# ML estimates for real and hypothetical materials

Crystal; Symmetry; Case; Method; Remark; Result
indium phosphide–In0.625Al0.25Ga0.125As0.75Sb0.25 heterointerface, strained to InP (001); -; -; ML-HSE06 + SOC; this method failed a lab check; conduction band discontinuity ΔE_c (positive if higher in In0.625Al0.25Ga0.125As0.75Sb0.25) 0.0 eV
LaIn3P4O12; #6; -; ML-HSE06; -; predicted energy band gap 3.0 eV
intermetallic MnGa2 (116); #141; -; ML-r2SCAN; -; r2SCAN-calculated sulfur adsorption energy ΔE_S -1.3 eV
Rb15Mg2NiO12 (rubidium magnesium nickel oxide); #167; -; ML-PBEsol+U; -; static dielectric constant ε_0 11
Ca6MoCN7; #46; -; ML-r2SCAN+rVV10; -; formation energy from the elements -1.1 eV atom⁻¹
PbNiO2; P1; neutral Ni vacancy, Ni-rich; ML-r2SCAN; -; formation energy E_f 2.0 eV
yttrium scandate–Ba0.5Pb0.5TiO3 heterointerface, strained to AgNbO3 (001); -; -; an ML model of a dielectric-dependent hybrid + SOC; this method failed a lab check; valence band discontinuity ΔE_v (positive if higher in YScO3) -0.9 eV
CrO2Br2 (001); #14; from the bulk band edges; ML-r2SCAN+rVV10; -; IP 7.4 eV
CuMg2GaSe4; I-42m; Zn on Ga's site; ML-HSE06; further charges may be stable; trap level E_t − E_v (−/0) 0.3 eV
a-Sb64As8Se19Te9; -; -; ML-r2SCAN+rVV10; a learned potential made the glass; Young's modulus (Y) 28 GPa
molybdenum(110) contact on calcium titanate (010); -; -; ML-r2SCAN+rVV10 with HSE06 band edges; this method failed a lab check; n-SBH 0.4 eV
Y7Hf14Mn3B48 (yttrium hafnium manganese boride); #129; -; ML-r2SCAN; -; formation energy from the elements -0.9 eV atom⁻¹
Ga2TeF4; #14; -; ML-r2SCAN+rVV10; -; electron band mass 0.4 m0
amorphous 29.1Al2O3–58.2SiO2–12.8B2O3 (mol%); -; -; ML-r2SCAN+rVV10; a learned potential made the glass; formation energy per atom -2.9 eV atom⁻¹
LaSc2NpO8 (lanthanum scandium neptunium oxide); #10; -; ML-r2SCAN; -; formation energy from the elements -3.4 eV atom⁻¹
amorphous 75HfO2–25WO3 (mol%); -; -; ML-r2SCAN+rVV10; a learned potential made the glass; mass density ρ_m 8.2 g cm⁻³